Machine-learning estimates, not calculations

- film of cubic GaAs(110) on γ-Mg2GeO4(110): ML-predicted r²SCAN+rVV10 work per unit area to separate the interface into two free surfaces 1.75 J/m^2
- film of orthorhombic Pd3Te2(010) on SiC(110) [F-43m]: ML-predicted r²SCAN+rVV10 (remark: this method failed a lab check: work of separation) work per unit area to separate the interface into two free surfaces 2.17 J/m^2
- film of orthorhombic V2B3(010) on rhombohedral NaBiO3(0001): ML-predicted r²SCAN+rVV10 (remark: this method failed a lab check: work of separation) work per unit area to separate the interface into two free surfaces 5.52 J/m^2
- Pm-3m Ni3Si(111) on Fm-3m Yb(111): ML-predicted r²SCAN+rVV10 work per unit area to separate the interface into two free surfaces 2.94 J/m^2
- P6/mmm ThNi2(10-11) on Fm-3m Rb2Te(111): ML-predicted r²SCAN+rVV10 (remark: this method failed a lab check: work of separation) work per unit area to separate the interface into two free surfaces 0.54 J/m^2
- film of Nowotny–Juza LiZnN(110) on cubic CuI(110): ML-predicted r²SCAN+rVV10 work per unit area to separate the interface into two free surfaces 0.89 J/m^2
- film of B2 NdHg(110) on stannite-type Ag2ZnSnS4(001): ML-predicted r²SCAN+rVV10 (remark: this method failed a lab check: work of separation) work per unit area to separate the interface into two free surfaces 1.66 J/m^2
- film of cubic ScN(100) on cubic InAs(100): ML-predicted r²SCAN+rVV10 work per unit area to separate the interface into two free surfaces 0.92 J/m^2
- film of Cu3Au-type VIr3(111) on hexagonal YGa2(0001): ML-predicted r²SCAN+rVV10 work per unit area to separate the interface into two free surfaces 3.75 J/m^2
- film of hexagonal AlB2(10-11) on body-centered cubic Mo(100): ML-predicted r²SCAN+rVV10 work per unit area to separate the interface into two free surfaces 4.28 J/m^2
- P63/mmc Cd(0001) on I4/mcm CuAl2(211): ML-predicted r²SCAN+rVV10 work per unit area to separate the interface into two free surfaces 1.37 J/m^2
- film of face-centered cubic Au(111) on ε-Ni3N(0001): ML-predicted r²SCAN+rVV10 work per unit area to separate the interface into two free surfaces 3.39 J/m^2
- Immm Nb3B4(001) on F-43m LuNiSb(110): ML-predicted r²SCAN+rVV10 (remark: this method failed a lab check: work of separation) work per unit area to separate the interface into two free surfaces 2.95 J/m^2
- film of B2 SmRh(110) on tetragonal BaO2(001): ML-predicted r²SCAN+rVV10 (remark: this method failed a lab check: work of separation) work per unit area to separate the interface into two free surfaces 3.24 J/m^2
- film of hcp Er(10-10) on tetragonal ZrSiS(001): ML-predicted r²SCAN+rVV10 work per unit area to separate the interface into two free surfaces 2.12 J/m^2
- film of body-centered cubic W(110) on rhombohedral InF3(0001): ML-predicted r²SCAN+rVV10 (remark: this method failed a lab check: work of separation) work per unit area to separate the interface into two free surfaces 1.35 J/m^2
- film of marcasite-type NiSb2(101) on tetragonal LaOBr(001): ML-predicted r²SCAN+rVV10 (remark: this method failed a lab check: work of separation) work per unit area to separate the interface into two free surfaces 0.23 J/m^2
- P41212 SiO2(101) on R-3 CaPtF6(01-12): ML-predicted r²SCAN+rVV10 work per unit area to separate the interface into two free surfaces 1.74 J/m^2
- film of face-centered cubic Pt(111) on rhombohedral MoB2(10-11): ML-predicted r²SCAN+rVV10 work per unit area to separate the interface into two free surfaces 4.68 J/m^2
- Pm-3m YAg(110) on F-43m InAs(100): ML-predicted r²SCAN+rVV10 (remark: this method failed a lab check: work of separation) work per unit area to separate the interface into two free surfaces 1.9 J/m^2
- film of hexagonal Zr5Ge3(0001) on rhombohedral TlErS2(0001): ML-predicted r²SCAN+rVV10 (remark: this method failed a lab check: work of separation) work per unit area to separate the interface into two free surfaces 1.63 J/m^2
- film of hexagonal BaAg5(0001) on face-centered cubic Pt(111): ML-predicted r²SCAN+rVV10 work per unit area to separate the interface into two free surfaces 3.07 J/m^2
- Fd-3m LiGa(111) on Cmcm HfSi2(010): ML-predicted r²SCAN+rVV10 work per unit area to separate the interface into two free surfaces 1.91 J/m^2
- film of tetragonal Pd4S(100) on hexagonal Re(10-11): ML-predicted r²SCAN+rVV10 work per unit area to separate the interface into two free surfaces 5.08 J/m^2
- Fm-3m NaBr(110) on F-43m ZrCoBi(110): ML-predicted r²SCAN+rVV10 work per unit area to separate the interface into two free surfaces 0.97 J/m^2
- film of monoclinic Hf2Te(100) on hexagonal perovskite Ba5Ta4O15(0001): ML-predicted r²SCAN+rVV10 (remark: this method failed a lab check: work of separation) work per unit area to separate the interface into two free surfaces 0.83 J/m^2
- C2/m TaSb2(001) on P-31m Ta2N(0001): ML-predicted r²SCAN+rVV10 work per unit area to separate the interface into two free surfaces 4.38 J/m^2
- Sc(0001) on a C40-type NbSi2(11−21) substrate: ML-predicted r²SCAN+rVV10 (remark: this method has passed no lab check, and failed one on pairs that react) reversible work per unit area to separate the interface into two free surfaces 3.79 J/m^2
- P63/mmc TlInS2(0001) on P63/mmc ScAl3C3(0001): ML-predicted r²SCAN+rVV10 work per unit area to separate the interface into two free surfaces 1.53 J/m^2
- RuAl(110) on a lithium niobate-type LiTaO3(11−20) substrate: ML-predicted r²SCAN+rVV10 (remark: this method failed a lab check: a work of adhesion's change between two substrates) reversible work per unit area to separate the interface into two free surfaces 1.95 J/m^2
- film of cubic Ca(110) on rhombohedral KErTe2(10-14): ML-predicted r²SCAN+rVV10 (remark: this method failed a lab check: work of separation) work per unit area to separate the interface into two free surfaces 0.94 J/m^2
- film of hexagonal Y5Ge3(0001) on hexagonal WN(0001): ML-predicted r²SCAN+rVV10 work per unit area to separate the interface into two free surfaces 4.52 J/m^2